According to ML-r²SCAN, K2PtB2 in P-3m1 (remark: without LO-TO splitting) has a highest phonon wavenumber at q = 0 (without LO–TO splitting) of 1402 cm-1.
At the ML-r2SCANh level, IrO8P2Tl in P-1, no. 2 (remark: without LO-TO splitting) shows a highest phonon wavenumber at q = 0 (without LO–TO splitting) of 1166 cm-1.